Surrogate-model predictions

- cubic V3Sn (100) on α-V3S (110): surrogate r2SCAN+rVV10 work of separation 3.8 J/m²
- hexagonal CuScO2 (10-10) on cubic AgBr (100): surrogate r2SCAN+rVV10 work of separation 0.6 J/m²
- C15 LuIr2 (111) on hexagonal TaSi2 (10-11): surrogate r2SCAN+rVV10 work of separation 4.4 J/m²
- CsCl-type TbZn (100) on tetragonal Hf5Te4 (110): surrogate r2SCAN+rVV10 work of separation 1.9 J/m²
- cubic LaPt2 (110) on B2 PrMg (110): surrogate r2SCAN+rVV10 work of separation 2.7 J/m²
- P-421c Pd4S(100) on Pm-3m SrTiO3(110): surrogate r2SCAN+rVV10 (remark: this method failed a lab check: work of separation) work of separation 1.2 J/m²
- MgGa2O4 (001)/CuPd (110) interface: surrogate r2SCAN+rVV10 (remark: this method failed a lab check: a work of adhesion's change between two substrates) work of separation 1 J/m²
- P4/mmm TiAl(110) on P63mc ZnS(10-10): surrogate r2SCAN+rVV10 (remark: this method failed a lab check: work of separation) work of separation 1.4 J/m²
- bcc K (100) on hexagonal TaSi2 (10-11): surrogate r2SCAN+rVV10 work of separation 1.1 J/m²
- TiO2-ended BaTiO3 (001)/Ca (001) interface: surrogate r2SCAN+rVV10 (remark: this method failed a lab check: a work of adhesion's change between two substrates) work of separation 2.6 J/m²
- trigonal TiTe2 (0001) on rhombohedral ZnPdF6 (0001): surrogate r2SCAN+rVV10 (remark: this method failed a lab check: work of separation) work of separation 0.5 J/m²
- hexagonal TaSi2 (0001) on fcc Al (100): surrogate r2SCAN+rVV10 work of separation 3 J/m²
- fcc Al (110) on rhombohedral AgInO2 (01-12): surrogate r2SCAN+rVV10 (remark: this method failed a lab check: work of separation) work of separation 1.9 J/m²
- tetragonal MnGa (001) on hexagonal CaIn2P2 (0001): surrogate r2SCAN+rVV10 (remark: this method failed a lab check: work of separation) work of separation 2.1 J/m²
- cubic LaS (100) on monoclinic TaSb2 (20-1): surrogate r2SCAN+rVV10 work of separation 1.5 J/m²
- monoclinic Pt6Si5 (001) on trigonal HfTe2 (0001): surrogate r2SCAN+rVV10 work of separation 0.8 J/m²